Surrogate-model predictions

| formula | symmetry | system | method | remark | result |
|---|---|---|---|---|---|
| c-Si | - | Bi_Si-Co_i complex | ML-HSE06 | shallow levels aren't counted | transition level above valence band (+1/0) 0.83 eV |
| BN | F-43m | C on N's site next to Ge on B's site | ML-HSE06 | - | complex binding energy with E_F at mid-gap 1.26 eV |